Estimates, from a fitted model

# ML-estimated lattice parameter [Angstrom]; ML-estimated thermal conductivity [W/(m K)]; ML-estimated volume modulus [GPa]; ML-estimated Knoop hardness [GPa]
hexagonal AlFe₃SO₉ (P6₃) = 7.66, 4.53, 110, 7.6
rhombohedral VCuN₂ (R3̄m) = 3.219, 11.6, 190, 8
hexagonal Cr₀.₃₉B₂Mo₀.₆₁ (P6/mmm) = 3.061, 37.3, 270, 18
Si29Co71 (Pm-3m) = 4.459, 15.4, 220, 9
cubic ReO (Fm3̄m) = 3.883, 34.4, 300, 12
rhombohedral NaTe₃H₃N₃ClO₃ (R3m) = 9.32, 1.00, 22, 1.1
hexagonal Zn₂Si (P6₃/mmc) = 6.072, 10.6, 77, 5.5
tetragonal Ba₀.₅₆K₀.₄₄Os₂Ti₂ (I4/mmm) = 4.451, 13.3, 68, 5.8
tetragonal Ta₀.₈₅Sc₀.₁₅Ga₃ (I4/mmm) = 5.388, 16.2, 120, 4.0
Cu4Pt (I4/m) = 5.750, 144, 170, 3.6
Rb1.48Mg5.62Ti2.38O16 (I4/m) = 7.65, 2.74, 90, 7.0
rhombohedral Fe₀.₆₄Mg₀.₃₆TiO₃ (R3̄) = 5.253, 3.06, 170, 7.8
tetragonal NaZnVF₆ (P4₂/mnm) = 5.577, 2.65, 62, 3.9
tetragonal Mn₅Si₀.₆₆P₀.₃₄B₂ (I4/mcm) = 5.780, 9.1, 170, 13
TlPbSe2O7 (R-3m) = 6.50, 0.92, 43, 1.8
cubic Tb₄Ga₁₂Co (Im3̄m) = 8.26, 22.0, 90, 4.6
rhombohedral Lu₂Si₃N₆ (R3̄c) = 8.27, 9.2, 190, 19
Li2HgO2 (I4/mmm) = 3.282, 4.45, 53, 2.7
tetragonal RuFeGe (P4/nmm) = 4.158, 9.8, 190, 5.4
tetragonal Cs₂NiO₂ (I4/mmm) = 4.545, 1.36, 23, 1.9
hexagonal Mn₀.₄₈Fe₀.₅₂NiGe (P6₃/mmc) = 3.998, 9.1, 140, 4.1
hexagonal SrRu₂Co₂B (P6/mmm) = 5.383, 11.8, 140, 7.7
tetragonal RbPrO₂ (I4₁/amd) = 3.724, 2.56, 75, 3.8
cubic NdFe₅Ni₂N₁₂O₂₄ (Pn3̄) = 10.82, 2.74, 54, 3.5